Estimates, from a fitted model

For each compound: ML-estimated enthalpy of formation [eV/at.]; ML-estimated bulk modulus [GPa]; ML-estimated Debye temperature [K]; ML-estimated volume per atom V₀ [Å³]; ML-estimated hardness [HV]
TaBi2 = -0.03 82 200 25 208
Na6O6Te (space group R-3) = -1.74 57 420 13.4 231
Ca3In2N4 = -0.73 101 430 15.6 749
La3Sn1.4Al0.6 = -0.72 50.1 200 32 302
B2Rh = -0.26 260 590 8.9 1749
ZnCd4Ga4Se3S8 = -0.84 48.2 240 23 255
BeHfF6 = -3.86 64 380 14.3 432
Sc3P = -0.93 78 410 20 549
SbSnCl = -0.57 31.4 190 29 100
Se8V7 = -0.95 88 320 17.3 380
AgGe = 0.09 80 230 18.5 210
Ag3Si = 0.04 106 250 16.3 380
Sn3Pd2 = -0.51 99 220 21 341
La5Ti4.98Ca0.02O17.05 = -3.63 144 470 12.5 793
Y9Nb3InFeO24 = -3.40 153 480 12.8 801
SeMo3 = -0.13 191 330 15.9 675
cesium tetrachloroaurate (CsAuCl4) (space group C2/c) = -1.09 11.8 110 31 67
Rb0.5Cs0.5BrF4 = -1.70 14.0 150 19.5 80
Zr5Bi3 (space group P63/mcm) = -0.58 94 200 24 368
Y5In3 = -0.54 57 220 29 242
PtBiS = -0.36 102 200 21 346
Rh4Y5 = -0.75 91 240 22 354
LuBrSe = -2.06 27.1 170 29 173
Zr5Al3 = -0.47 102 350 20 727